Machine-learning estimates, not calculations

monoclinic ZrO2 (space group P21/c), complex of Mg on the Zr site and Nb on the Zr site
functional: ML-estimated HSE06
E_B (neutral): 2.46 eV

alpha-Al2O3, Fe occupying one Al site immediately neighbouring the Si_Al substitutional defect
functional: ML-estimated HSE06
energy gain upon Fe_Al(+2) + Si_Al(+1) → Fe_Al–Si_Al(+3): -0.83 eV

4H-carborundum, defect pair of cobalt at an interstitial site and a vanadium substitutional on silicon
functional: ML-predicted HSE06 hybrid DFT
E<sub>bind</sub> (positive means attraction) for vanadium<sub>Si</sub><sup>-1</sup> + Co<sub>i</sub><sup>0</sup> ⇌ (vanadium<sub>Si</sub>-Co<sub>i</sub>)<sup>-1</sup>: 0.97 eV

InGaZnO4 (space group P2/m, no. 10), Al-on-Ga substitution neighboring vanadium at an interstitial site, ordered alloy structure
functional: ML-predicted HSE06
complex binding energy for Al_Ga× + vanadium_i× -> (Al_Ga–vanadium_i)× (> 0 is attractive): 0.1 eV

diamond cubic Si (space group Fd-3m), one Co atom in an interstitial position immediately neighbouring S at a site normally held by Si
functional: ML-predicted HSE06
binding energy with the Fermi level at the conduction band's bottom: 0.98 eV

HfO2 (space group Pca21), complex of a vacant O site and W substituting for Hf at nearest-neighbour separation
functional: surrogate HSE06
defect-pair binding energy for W_Hf(-3) + v_O(-1) → W_Hf–v_O(-4): 1.78 eV

α-quartz SiO2, Be at a site normally held by Si and the Zn-on-Si substitution on neighbouring sites
functional: estimated HSE06
binding energy of the complex formed via Be_Si(-1) + Zn_Si(-2) → Be_Si–Zn_Si(-3): -0.96 eV

monoclinic Ga2O3, manganese interstitial beside a tellurium atom occupying an oxygen site
functional: ML-estimated HSE06
complex binding energy with E_F at mid-gap: 0.12 eV